monoclinic ZrO$_2$(110)/tetragonal SnO$_2$(100); ML-r2SCAN+rVV10 with HSE06 band edges; valence offset (film less substrate): 0.63 eV
amorphous Sb43Sr29Al28 oxynitride with 13% N; an ML model of a learned potential; density: 4.30 g/cm³